Output of a DFT surrogate for materials that may not exist:

CdMnScKTe4 (space group P4_1, No. 76) by ML-r2SCAN+rVV10 => m_e* along c 2.32 m_e